# Approximate values from a learned model for materials that may not exist (not first-principles results)

With ML-DFT-r2SCAN, we obtain for Dy3Hf2In2Pd24Au3 in R-3m (remark: 4f levels left out) an estimated bandgap energy of 0.00 eV. Calculations on ScBe3Bi5 in P-6m2 with ML-r²SCAN+rVV10 yield an estimated bandgap energy of 0.00 eV.